At the ML-DFT-r2SCAN level, Ba2Ni2Zn (space group Immm) shows an imaginary part of the dielectric constant due to interband transitions at 1.25 eV of 21.2.
At the ML-r2SCAN+rVV10 level, CaPt2Bi2 (space group P21/m) shows an imaginary part of the dielectric constant due to interband transitions at 1.25 eV of 24.5.
At the ML-DFT-r2SCAN level, Li5RhIr4 (space group P-6m2) shows an imaginary part of the dielectric constant due to interband transitions at 1.25 eV of 16.6.
According to ML-DFT-r2SCAN, Ir7AgSc2 (space group I4/mmm, No. 139) has an imaginary part of the dielectric constant due to interband transitions at 1.25 eV of 48.3.